Formula & Symmetry & Case & Method & Remark & Result \\
\hline
thallium(I) metavanadate (TlVO3) & Pnma & molybdenum dopant on a vanadium site (Mo_V) & ML-DD-RSH-CAM & further charges may be stable & (0/+) thermodynamic transition level above the valence band edge 2.82 eV \\
Pt2B (0001) on a Ti2GaN (0001) substrate & - & - & ML-r2SCAN+rVV10 & this method failed a lab check & W_sep 5.50 J/m2 \\
Mg0.125Zn0.875S0.6875Te0.3125/Si0.625Ge0.375 interface on a (001) GaAs substrate & - & - & ML-HSE06 + spin-orbit coupling & this method failed a lab check & barrier height for holes going from Mg0.125Zn0.875S0.6875Te0.3125 to Si0.625Ge0.375 -0.77 eV \\
La2O8SnW & I-4 & - & ML-r²SCAN & - & electron effective mass m* 2.19 m_e \\
a-HfSiO4 covered by AlY, with 7 interfacial O atoms per nm² & - & - & ML-r²SCAN & a learned potential made the glass; this method failed a lab check & effective work function 3.66 eV \\
LaN4TiZr & Amm2 & - & ML-HSE & - & predicted E_g 0.00 eV \\
HfHg2S6Y2 & C2/m & - & ML-HSE & - & predicted E_g 2.28 eV \\
melt-quenched amorphous Ta-Pb-O (cation ratio Ta:Pb = 84:16) & - & - & ML-r2SCAN with HSE06's shift & a learned potential made the glass; this method failed a lab check & predicted band gap energy by the Tauc method 4.43 eV \\